Rough figures, taken from calculations and perturbed at random.

The approximate r²SCAN data give the impurity energy at the interface relative to the Si interior for Ga in place of Ge or Si at the interface of Si on Si0.75Ge0.25(001) (0.83×10¹⁴ per cm²) (remark: the alloy is an ordered stand-in) as about -0.07 eV.
Using approximate HSE06+SOC, we find that the valence band offset of the first layer with respect to the second layer for an InP0.6875As0.3125/Al0.0625In0.9375P heterostructure on InP(001) is about 0.1 eV.
[approximate r²SCAN] The transition level ε(+/-) measured from the VBM for the indium–vacancy complex (In_Cd–Vac_Te) in zinc-blende cadmium telluride is about 1.21 eV.
What does approximate r2SCAN+rVV10 with HSE06 band edges give for the conduction band offset of the top layer with respect to the bottom layer of MoTeS on MoSe2? about -1.08 eV.
For a system consisting of P-doped a-Ti0.50(Si,Ge)0.50/Si0.5Ge0.5 contact sample 15 (dopant on Si site 1, plane 1, coordination: 3 Ge + 1 Si), the approximate r2SCAN (Ansatz, unrelaxed) change in electron Schottky barrier height is -0.49 eV.
The Qd obtained with approximate r²SCAN for Vac_Co-mediated Ru_Co diffusion in cobalt (Co) (P6_3/mmc, hcp) is about 2.9 eV.
For the carbon–vacancy complex (C_O–Vac_O) in m-zirconia, the approximate HSE06 metastable transition level ε(4+/3+) measured down from the CBM is 2.49 eV.
Entry for a Σ19(331) boundary in copper with sulfur replacing the host atom at the tight site: approximate r²SCAN energy of segregation per defect = -0.16 eV.
In the approximate HSE06 description of Sn migration by the vacancy mechanism in MgO (Fm-3m, rock-salt, on Mg's site, paired with a vacancy of Mg, charge 0), the energy of the highest saddle point for an impurity jump is about 2.5 eV.
For Si on La's site next to interstitial O in hexagonal La2O3 (P-3m1), the metastable transition level ε(0/-) measured down from the CBM at the approximate HSE06 level of theory is 4.01 eV.
As for a Hg0.5Zn0.5S0.3125Se0.6875/In0.9375Ga0.0625P0.9375Sb0.0625 heterostructure on InP(110), the valence band offset of the first layer with respect to the second layer with approximate HSE06+SOC comes out at about -0.26 eV.
For the Eb (C_Si^0 + F_i^0 -> (C_Si–F_i)^0, positive = bound) of the carbon–fluorine complex (C_Si–F_i) in quartz (silica) (P3_221) (remark: C_Si–F_i(0) can rearrange into a lower defect; C_Si–F_i can rearrange into a lower defect; F_i can rearrange into a lower defect), approximate HSE06 yields 1.11 eV.
Property: transition level ε(+/0) measured from the VBM; system: Cl on O's site next to Zr on Al's site in α-Al2O3 (R-3c); approximate HSE06 value: 6.64 eV.
The approximate HSE06 value of the transition level ε(0/2-) measured from the VBM for the magnesium–silicon complex (Mg_Al–Si_Al) in θ-alumina (C2/m) is 6.50 eV.
Note that the approximate HSE06 Eb (neutral defects, positive = bound) for the gallium–tantalum complex (Ga_Sn–Ta_Sn) in cassiterite (tin dioxide) is 2.68 eV.
For the germanium–hafnium complex (Ge_Si–Hf_Si) in β-silicon nitride (P6_3/m), the approximate HSE06 transition level ε(0/2-) measured down from the CBM is 1.20 eV.
When SrIn2O4(100) with a HfSiO4(100) overlayer is treated with approximate r2SCAN+rVV10 with HSE06 band edges, the conduction band offset of the film with respect to the substrate is about 2.99 eV.
